Surrogate-model predictions

CoSn2(110) [I4/mcm]/Tl(10-11) [P63/mmc] interface / surrogate r2SCAN+rVV10 / work of separation: 1.2 J/m²
Fm-3m LaTe(100) on P63/mmc Nb2AlC(10-10) / surrogate r2SCAN+rVV10 / work of separation: 1.5 J/m²
CaF2(110) [Fm-3m]/KH(110) [Fm-3m] interface / surrogate r2SCAN+rVV10 / work of separation: 1 J/m²
P42/mnm TaO2(101) on P63/mmc AuSn(0001) / surrogate r2SCAN+rVV10 / work of separation: 1.7 J/m²
Sm(0001) [P63/mmc]/Sc3InN(110) [Pm-3m] interface / surrogate r2SCAN+rVV10 / work of separation: 1.9 J/m²
ZrSi2(010) [Cmcm]/Au(100) [Fm-3m] interface / surrogate r2SCAN+rVV10 / work of separation: 3 J/m²
Fm-3m Fe3Al(100) on P63/mmc Ti2AlN(0001) / surrogate r2SCAN+rVV10 / work of separation: 4.3 J/m²
Ce(001) on TiSi2(010) (C54 structure) / surrogate r2SCAN+rVV10 (remark: this method has passed no lab check, and failed one on pairs that react) / work of separation: 2.8 J/m²